These calculated values have been blurred a little, so none is exact.

The short answer is that the approximate r2SCAN+rVV10 with HSE06 band edges conduction band offset Ec(PbI₂) − Ec(Mo₀.₇₅W₀.₂₅S₂) for 1L-PbI₂/1L-MoₓW₁₋ₓS₂ (x = 0.75) is -0.3 eV.
What does approximate r²SCAN give for the activation energy for diffusion of Ir-vacancy-assisted migration of Ir-site Zn in fcc Ir? about 4.06 eV.
What does approximate HSE give for the binding energy Eb for neutral defects (isolated defects minus complex) of a pair made of substitutional Mg on the Hf site and substitutional Mg on the Hf site (Mg_Hf–Mg_Hf) in monoclinic ordered Hf₀.₅Zr₀.₅O₂ (Pc, long-range-ordered alloy) (remark: the host may rearrange around Mg_Hf–Mg_Hf(0); the host may rearrange around Mg_Hf(0))? 1.7 eV.
The conduction band offset Ec(Hg₀.₁₈₇₅Zn₀.₁₈₇₅Mg₀.₆₂₅S) − Ec(Cd₀.₂₅Mg₀.₇₅S) that approximate HSE06 + spin-orbit coupling assigns to the interface of CdₓMg₁₋ₓS (x = 0.25) with Hg₀.₁₈₇₅Zn₀.₁₈₇₅Mg₀.₆₂₅S, (001) orientation, at the in-plane lattice constant of GaAs is about -0.4 eV.
Note that the approximate r²SCAN segregation energy from bulk Si for Bi replacing Ge or Si at the interface between Si₀.₇₅Ge₀.₂₅ and the Si(001) substrate (1.69 x 10^14 cm^-2) (remark: the alloy is an ordered stand-in) is about -0.10 eV.
The value we adopt for the approximate r²SCAN barrier to migration along the (0 0 1) plane of Cl hopping between interstitial positions in tetragonal ZrO₂ (q = +1) (remark: r2SCAN's barrier changed by -1.27 eV from the smaller supercell to the larger, so it may not be converged in the cell's size; With this defect the whole of the smaller supercell can distort from the tetragonal structure, and fall in r2SCAN by 1.2 eV) is 1.09 eV.
Estimated energy at the top of the highest solute-atom jump for P-vacancy-assisted migration of P-site As in zinc-blende InP (q = -1) (approximate r²SCAN): 1.35 eV.
Entry for 1L-PtTeSe/1L-GaSe: approximate r2SCAN+rVV10 with HSE06 band edges conduction band offset Ec(PtTeSe) − Ec(GaSe) = about -1.33 eV.
Q: What is the approximate HSE binding energy Eb for neutral defects (isolated defects minus complex) for a pair made of substitutional W on the Hf site and H in an interstitial position (W_Hf–Hᵢ) in monoclinic HfO₂? A: about 1.53 eV.
Going by approximate r2SCAN+rVV10 with HSE06 band edges, the p-type SBH for hexagonal Co(0001) deposited on rhombohedral MgTiO₃(0001) (remark: this method failed a lab check: a barrier's change between two metals on one substrate) should be 3.55 eV.
Result for single-layer Sb₂Te₃/1T-TaS₂ (remark: this method failed a lab check: a barrier's change between two contacts, against spectra), approximate r2SCAN+rVV10 with HSE06 band edges level, p-type SBH: about 0.3 eV.
As for Na as an interstitial at the interface of Si0.75Ge0.25 on Si(001) (1.69×10¹⁴ per cm²) (remark: the alloy is an ordered stand-in), the energy at an interstitial site in the interface with respect to the main interfacial site with approximate HSE comes out at -0.04 eV.
Approximate r²SCAN upper bound on the 3D migration barrier for Cr migration by the interstitial mechanism in SiC (P63mc, 4H, charge 0) (remark: At the highest saddle the closed shell isn't the lowest electronic state; If the spin changes on the way, to 2 unpaired electrons, the barrier in r2SCAN in the smaller cell could be as low as 3.01 eV; If the spin changes on the way, to 4 unpaired electrons, the barrier in r2SCAN could be as low as 2.60 eV; If the spin changes on the way, to 4 unpaired electrons, the barrier in HSE06 could be as low as 2.50 eV): about 4.39 eV.
The valence band offset Ev(Al₀.₁₂₅Ga₀.₈₇₅Sb) − Ev(AlAs₀.₁₂₅Sb₀.₈₇₅) for the interface of AlₓGa₁₋ₓSb (x = 0.125) with AlAs₁₋ₓSbₓ (x = 0.875), (001) orientation, at the in-plane lattice constant of Al₀.₁₂₅Ga₀.₈₇₅Sb, according to approximate HSE06 + spin-orbit coupling, is about 0.6 eV.
The entry for 1L-MoTe₂/1L-WSi₂N₄ records the approximate r2SCAN+rVV10 with HSE06 band edges conduction band offset Ec(MoTe₂) − Ec(WSi₂N₄) as about -0.7 eV.
